Estimates, from a fitted model

Columns: ML-estimated coefficient of thermal expansion [×10⁻⁶ K⁻¹]; ML-estimated bulk modulus [GPa]; ML-estimated Debye temperature [K]; ML-estimated thermal conductivity λ [W/(m K)]
Sr4SiN4 12.5 78 330 1.94
cubic InO6 (Pm-3m, #221) 22.6 22 260 2.89
P-31c YCrAsO6 6.5 170 560 5.7
Cl0.83Ti0.17 29.7 7.6 160 1.25
cubic In1.0049Sn0.0311Ni0.916Pt0.046 (Pm-3m, #221) 13.7 120 300 38.8
Mo0.79V0.21 6.1 240 450 122
Nb15Y2S15 9.2 140 370 4.69
AlO 7.8 130 660 22.5
Y0.01Zn2.99Sb2 17.8 51 210 1.88
Cs3Gd2Y3Ag2Se10 16.0 40 190 0.65
K3TlPbI6 35.9 12 110 0.311
TiAlRu2 8.9 230 470 34.9
trigonal O5N6 (P3_221, #154) 38.2 6.6 190 2.73
Mo0.5Zr0.5Si2.067 8.6 170 630 20.6
PdCoS2 8.3 120 350 45.3
SrCuB2O5 10.8 70 410 3.80
Al0.05Cd0.95 28.5 49 190 55
MoAl2 9.8 160 530 9.4
SrMn0.08Cr1.92O4 8.2 140 480 3.94
Ca2TiCdF10 13.1 59 360 1.33
Fe1.25Ni0.75Se0.721Sn0.159 14.5 100 270 4.01
CsBi(TeS4)2 21.7 20 170 0.59
K0.983Na0.017AlGeO4 11.6 53 410 2.90
HFeGe2O6 7.6 90 480 5.4